Machine-learning estimates, not calculations

formula  functional  remark  W_sep [J/m²]
V3B2(110) (P4/mbm) on BaZrO3(110) (Pm-3m)  surrogate r2SCAN+rVV10  this method failed a lab check: work of separation  2.6
Na(110) in contact with Al2SiO5(101) (andalusite structure)  surrogate r2SCAN+rVV10  this method failed a lab check: a work of adhesion's change between two substrates  0.9
ZrTe(10-11) (P-6m2) on La(110) (Fm-3m)  surrogate r2SCAN+rVV10  -  2.2
Cmcm HfSi2(010) on Pnna GeAsSe(001)  surrogate r2SCAN+rVV10  this method failed a lab check: work of separation  2
Ta2C(0001) (P-3m1) on NbAs2(001) (C2/m)  surrogate r2SCAN+rVV10  -  4.3
Cmcm HfGe2(010) on Pm-3m MgPd(111)  surrogate r2SCAN+rVV10  -  2.8
YN(100) (Fm-3m) on OsP2(010) (Pnnm)  surrogate r2SCAN+rVV10  -  1
ZrS(001) (P4/nmm) on Zn2V2O7(110) (C2/m)  surrogate r2SCAN+rVV10  this method failed a lab check: work of separation  1
In(101) in contact with MgWO4(−111) (wolframite structure)  surrogate r2SCAN+rVV10  this method failed a lab check: a work of adhesion's change between two substrates  0.4
BeS(110) (F-43m) on LiAlSi(110) (F-43m)  surrogate r2SCAN+rVV10  -  0.4
ScAl3(110) (Pm-3m) on K3As(0001) (P6_3/mmc)  surrogate r2SCAN+rVV10  this method failed a lab check: work of separation  0.7
Ir2Si(100) (Pnma) on Si(110) (Fd-3m)  surrogate r2SCAN+rVV10  this method failed a lab check: work of separation  4.6
Hf3Ge2(100) (P4/mbm) on Mo2C(101) (Pbcn)  surrogate r2SCAN+rVV10  -  4.7
Zr2Ni(211) (I4/mcm) on Sn(110) (I4_1/amd)  surrogate r2SCAN+rVV10  -  2.7
Pm-3m YPt3(100) on P21/m HfSe3(001)  surrogate r2SCAN+rVV10  this method failed a lab check: work of separation  1.5
Pd(110) (Fm-3m) on La2O2Se(0001) (P-3m1)  surrogate r2SCAN+rVV10  this method failed a lab check: work of separation  1.5
ScB2(10-11) (P6/mmm) on AcOBr(001) (P4/nmm)  surrogate r2SCAN+rVV10  this method failed a lab check: work of separation  0.4
Pt6Si5(001) (P2_1/m) on MoB2(10-11) (R-3m)  surrogate r2SCAN+rVV10  -  3.9
FePt(101) (P4/mmm) on NiGe(001) (Pnma)  surrogate r2SCAN+rVV10  -  2.7
Im-3m Fe(111) on P-3m1 MgO2H2(0001)  surrogate r2SCAN+rVV10  this method failed a lab check: work of separation  0.4
Ru(10-11) (P6_3/mmc) on NiGe(011) (Pnma)  surrogate r2SCAN+rVV10  -  3.6
TaSe3(10-1) (P2_1/m) on AuSn(10-11) (P6_3/mmc)  surrogate r2SCAN+rVV10  -  0.5
LaSn3(100) (Pm-3m) on Cr3C2(001) (Pnma)  surrogate r2SCAN+rVV10  -  2.8
Ru7B3(0001) (P6_3mc) on La3TaO7(110) (Cmcm)  surrogate r2SCAN+rVV10  this method failed a lab check: work of separation  2.2
IrGe(001) (Pnma) on YMg(110) (Pm-3m)  surrogate r2SCAN+rVV10  -  3.3
Rh(111) in contact with TiO2(110) (brookite structure)  surrogate r2SCAN+rVV10  this method failed a lab check: a work of adhesion's change between two substrates  1.2
Im-3m Nb(110) on Pnma NiGe(001)  surrogate r2SCAN+rVV10  -  3.6
PmPo(100) (Fm-3m) on CdO(100) (Fm-3m)  surrogate r2SCAN+rVV10  this method failed a lab check: work of separation  1.5
NiMnSb(110) (F-43m) on K3P(10-10) (P6_3/mmc)  surrogate r2SCAN+rVV10  this method failed a lab check: work of separation  0.8
Ti3Al(0001) (P6_3/mmc) on Ti3InN(100) (Pm-3m)  surrogate r2SCAN+rVV10  -  3.7
Sb2Te(0001) (P-3m1) on TaN(10-11) (P-6m2)  surrogate r2SCAN+rVV10  -  2.5
YSb(100) (Fm-3m) on V5Si3(110) (I4/mcm)  surrogate r2SCAN+rVV10  -  2.3